ML-r2SCAN predicts that Y2Ir3Sn5 (Cmc21) has an imaginary dielectric function ε2 (interband only) at 5 eV of 10.8.
ML-r2SCAN predicts that Ta2NbPt4Ge3 (P-4m2) has an imaginary dielectric function ε2 (interband only) at 0.5 eV of 36.3.
ML-r2SCAN+rVV10 predicts that Sr5Cu6Sn5PIr (Pmmn) has a mean atomic volume of 22.9 Å3/atom.
ML-r2SCAN+rVV10 gives P-6m2 MoC(10-10) on Pnma BaSi2O5(100) a shortest interatomic distance across the interface of 3.12 angstrom.
ML-r2SCAN+U predicts that CoTaO4 (I41md) has a Debye temperature from the mean phonon frequency of 782 K.
ML-r2SCAN+U predicts that RbFeNpO6 (P312) has a mn* parallel to the (001) plane of 15.7 m₀.
ML-r2SCAN+rVV10 and r2SCAN predicts that KBa2Y4Cu3Te3Se7 (Cmm2) has an electron polaron effective mass of 0.75 m₀.
ML-r2SCAN gives TmRhPd2B (P4/mmm) an imaginary dielectric function ε2 (interband only) at 5 eV of 8.08.